Output of a DFT surrogate for materials that may not exist:

Task: estimate the ML-r2SCAN with hybrid band edges result for amorphous Nb0.9Sc0.1O2.4 on a 1L-WSe2 substrate (remark: a learned potential made the glass; this method failed a lab check).
Answer: CBO (barrier for electrons) -0.37 eV

Task: estimate the ML-r2SCAN with hybrid band edges result for amorphous Si0.7Al0.3O1.85 on Si3Ge (remark: a learned potential made the glass; this method failed a lab check).
Answer: CBO (barrier for electrons) 3.07 eV

Q: What does ML-r2SCAN with hybrid band edges give for amorphous In0.7Tb0.3O1.09N0.27 on a 4H-SiC substrate (remark: a learned potential made the glass; this method failed a lab check; 4f levels left out)?
A: The CBO (barrier for electrons) is -1.85 eV.

Q: What does ML-r2SCAN with hybrid band edges give for amorphous Bi0.8Ti0.2O1.6 on a GaN substrate (remark: a learned potential made the glass; this method failed a lab check)?
A: The CBO (barrier for electrons) is 0.38 eV.

Task: estimate the ML-r2SCAN with hybrid band edges result for amorphous Ga0.6Ta0.4O1.9 on a Ge substrate (remark: a learned potential made the glass; this method failed a lab check).
Answer: CBO (barrier for electrons) 1.68 eV

Task: estimate the ML-r2SCAN with hybrid band edges result for amorphous Nb0.9Zr0.1O2.45 on a GaN substrate (remark: a learned potential made the glass; this method failed a lab check).
Answer: CBO (barrier for electrons) 0.80 eV

Q: What does ML-r2SCAN with hybrid band edges give for amorphous Ta0.8Mg0.2O2.2 on Ge7Sn (remark: a learned potential made the glass; this method failed a lab check)?
A: The CBO (barrier for electrons) is 2.24 eV.

Q: What does ML-r2SCAN with hybrid band edges give for amorphous Hf0.9Al0.1O1.42N0.35 on Si (remark: a learned potential made the glass; this method failed a lab check)?
A: The CBO (barrier for electrons) is 1.19 eV.

Task: estimate the ML-r2SCAN with hybrid band edges result for amorphous Sc0.7Zr0.3O1.2N0.3 on a 4H-SiC substrate (remark: a learned potential made the glass; this method failed a lab check).
Answer: CBO (barrier for electrons) 0.10 eV

Task: estimate the ML-r2SCAN with hybrid band edges result for amorphous La0.6P0.4S1.9 on a 4H-SiC substrate (remark: a learned potential made the glass; this method failed a lab check).
Answer: CBO (barrier for electrons) 0.89 eV

Q: What does ML-r2SCAN with hybrid band edges give for amorphous TaO2.14N0.24 on a Si substrate (remark: a learned potential made the glass; this method failed a lab check)?
A: The CBO (barrier for electrons) is 0.48 eV.

Task: estimate the ML-r2SCAN with hybrid band edges result for amorphous Y0.6Nb0.4O1.16N0.5 on a 4H-SiC substrate (remark: a learned potential made the glass; this method failed a lab check).
Answer: CBO (barrier for electrons) -0.59 eV